Surrogate-model predictions

At the ML-predicted HSE06 level, the 1NN complex of Se at a site normally held by Si with O substituting for C in 4H-SiC (remark: shallow levels aren't counted) shows a transition level for +1/0 relative to the VBM of 2.26 eV.
According to ML-estimated HSE06, Re on Hf's site next to interstitial C in monoclinic HfO2 (space group P21/c) (remark: shallow levels aren't counted) has a position of the -2/-3 level above the VBM of 5.03 eV.
At the surrogate HSE06 level, the 1NN complex of Sr on the Zn sublattice with one N atom in an interstitial position in wurtzite ZnO (space group P63mc) (remark: shallow levels aren't counted) shows a transition level above valence band (+1/0) of 1.09 eV.
At the estimated HSE06 level, the K_Al-S_N pair in wurtzite AlN (space group P63mc) (remark: shallow levels aren't counted) shows a thermodynamic +2/+1 level above the valence band of 0.25 eV.
At the ML-estimated HSE06 level, Sn on the Si sublattice in the first coordination shell of an interstitial Be atom in α-quartz SiO2 (space group P3221) (remark: shallow levels aren't counted) shows a transition level for 0/-1 relative to the VBM of 7.22 eV.
According to ML-HSE06, a Nb atom occupying a W site paired with a Ti atom occupying a W site in 2H-WS2 (space group P63/mmc) (remark: shallow levels aren't counted) has a ε(-1/-2) above the valence band maximum of 0.67 eV.
According to ML-predicted HSE06, the nearest-neighbour pair of S on the N sublattice and an extra H atom between lattice sites in beta-Si3N4 (space group P63/m) (remark: shallow levels aren't counted) has a +2/0 thermodynamic level (from VBM) of 2.28 eV.
At the ML-HSE06 level, a nearest-neighbor pair of substitutional W on the Zr sublattice and Mg on the Zr site in monoclinic ZrO2 (remark: shallow levels aren't counted) shows a transition level above valence band (0/-1) of 3.4 eV.
According to ML-HSE06, C occupying one O site adjacent to a vacancy left by a missing O atom in hexagonal La2O3 (remark: shallow levels aren't counted) has a transition level for +1/0 relative to the VBM of 3.13 eV.
At the ML-HSE06 level, the C_Zr-Ge_Zr complex in HfZrO4 (space group Pc) (an ordered alloy) (remark: shallow levels aren't counted) shows a -4/-6 level relative to the VBM of 5.24 eV.
At the ML-HSE06 level, Zn substituting for Si directly beside the N_i defect in silicon (remark: shallow levels aren't counted) shows a +1/0 thermodynamic level (from VBM) of 0.28 eV.
According to ML-predicted HSE06, a nearest-neighbor pair of a Ta atom occupying an Al site and Na in place of one Al atom in α-Al2O3 (remark: shallow levels aren't counted) has a ε(-1/-2) above the valence band maximum of 6.8 eV.